Estimates for ideal, clean interfaces

| crystal | functional | remark | work of separation (WoS) [J/m²] |
|---|---|---|---|
| cubic GaN(110)/marcasite-type OsSb2(110) | ML-predicted r2SCAN+rVV10 | - | 1.65 |
| P42/mnm RuO2(100) on Pm-3n Nb3Au(100) | ML-predicted r2SCAN+rVV10 | - | 5.23 |
| orthorhombic NbB(010)/δ-Ni2Si(100) | ML-predicted r2SCAN+rVV10 | - | 5.17 |
| CsCl-type NdCd(100)/fcc Au(111) | ML-predicted r2SCAN+rVV10 | - | 3.14 |
| hexagonal Dy(10-10)/AlB2-type YSi2(11-20) | ML-predicted r2SCAN+rVV10 | - | 2.27 |
| tetragonal Co2B(110)/trigonal CaMg2N2(10-11) | ML-predicted r2SCAN+rVV10 | this method failed a lab check: work of separation | 2.07 |
| cubic PbS(111)/orthorhombic Ag3PS4(010) | ML-predicted r2SCAN+rVV10 | - | 0.29 |
| Im-3m Fe(110) on R-3m Bi(0001) | ML-predicted r2SCAN+rVV10 | - | 1.51 |
| tetragonal Nb3Si(100)/hexagonal Ru(10-10) | ML-predicted r2SCAN+rVV10 | - | 4.93 |
| hexagonal AlB2(10-11)/fcc Pd(111) | ML-predicted r2SCAN+rVV10 | - | 3.98 |
| cubic Ir(110)/cubic LaMg(110) | ML-predicted r2SCAN+rVV10 | - | 4.6 |
| trigonal CaCd2P2(0001)/rhombohedral CaCN2(01-12) | ML-predicted r2SCAN+rVV10 | - | 0.69 |